Calculated results with some random noise added

formula; space group; case; functional; remark; result
bixbyite In2O3; Ia-3; complex of the F-on-O substitution and the C-on-O substitution at nearest-neighbour separation; approximate HSE06; -; binding energy for C_O(+2) + F_O(+1) + 4 e⁻ → C_O–F_O(-1) 0.08 eV
β-Si3N4; P63/m; C occupying one Si site in the first coordination shell of a single O interstitial; approximate HSE06; "C_Si–O_i(0) can rearrange into a lower defect; C_Si–O_i can rearrange into a lower defect"; binding energy with pair and constituents neutral 1.27 eV
4H-SiC; -; B_C-C_i pair; approximate HSE06; -; binding energy (positive if they attract) (B_C(-1) + C_i(0) → B_C–C_i(-1)) 1.03 eV
Ge; -; Zn(i) carrying total charge +2, diamond-cubic; approximate HSE06; -; migration energy (in all three dimensions) 0.48 eV